Estimated by a model fitted to DFT

crystal; symmetry; case; theory; remark; result
wurtzite AlN; -; substitutional S on the N sublattice next to Se substituting for N; ML-HSE06; shallow levels aren't counted; transition level above valence band (+1/0) 5.08 eV
4H-silicon carbide; -; barium on the carbon site next to interstitial vanadium; ML-HSE06 hybrid DFT; -; binding energy of the complex (Ba(C)^{0} + vanadium(i)^{2+} → (Ba(C)-vanadium(i))^{2+}, energy cost of separating the pair) 1.96 eV
α-Al2O3; R-3c; Sc_Al substitutional defect next to Si at a site normally held by Al; ML-predicted HSE06; -; binding energy when E_F lies at the valence band's top -0.12 eV
monoclinic HfO2; -; nearest-neighbor pair of an extra, interstitial Fe atom and Nb replacing a Hf atom; surrogate HSE06; -; defect-pair binding energy for Nb_Hf(+1) + Fe_i(0) → Nb_Hf–Fe_i(+1) 0.32 eV